## Lu1 Ni5 (P6/mmm)
ML-r2SCAN results
shear modulus G: 84 GPa